Crystal; Space group; Functional; Remark; Maximum zone-center phonon frequency (no LO-TO splitting) [cm-1]
Mn3W2O8; C2/c, monoclinic; ML-r2SCAN meta-GGA; without LO-TO splitting; 809
NaAlInAgO4; P2_1/c, monoclinic; ML-r2SCAN meta-GGA; without LO-TO splitting; 739
TlBO3; C2/c, monoclinic; ML-r²SCAN+rVV10; without LO-TO splitting; 1173
LaSn3; Pm-3m, cubic; ML-r2SCAN meta-GGA; without LO-TO splitting; 135